Within ML-r²SCAN, Y3GeSe2 (Immm) is found to have a resistivity at 300 K of 20.3 μΩ cm.
CoLaGe (Pnma) was studied in ML-GGA-PBEsol, where its resistivity at 300 K equals 184 μΩ cm.
Ra3Sr5Bi3Ru3O21 (R3m) was studied in ML-r²SCAN, where its resistivity at 300 K equals 136 μΩ cm.
Within ML-r²SCAN, Y3CN2 (Immm) is found to have a resistivity at 300 K of 46.2 μΩ cm.